GeS₂ in P4₂/nmc, No. 137 was studied in ML-DD-RSH-CAM, where its estimated band gap equals 2.73 eV.
Within ML-HSE06, Nd2Zr3N3 in P21/c (remark: 4f levels left out) is found to have an estimated band gap of 0.00 eV.
Within ML-HSE06, Na3Cs3As2Se6 in I-43m is found to have an estimated band gap of 2.66 eV.
Within ML-HSE06, Pr₄NS₃Cl₃ in P6₃mc, No. 186 (remark: 4f levels left out) is found to have an estimated band gap of 3.93 eV.
Within ML-DD-r2SCANH with spin-orbit coupling, NaCaF₄ in Cmc2₁, No. 36 is found to have an estimated band gap of 7.16 eV.
Within ML-DD-r2SCANH with spin-orbit coupling, Y2Mn2Te5 in C2/m is found to have an estimated band gap of 1.29 eV.
Within ML-HSE06, InGa3P3As in Pmn21 is found to have an estimated band gap of 1.81 eV.
LaGd2ScP4 in P2/m was studied in ML-HSE06, where its estimated band gap equals 0.00 eV.